Within ML-r2SCAN+rVV10, Ag2AlGeTe4 (space group I-42m) is found to have a real part of the dielectric function at 633 nm of 7.9.
NiPd3O4 (space group Pmna) was studied in ML-r2SCAN+U, where its vibrational free energy at 298 K equals 39 meV per atom.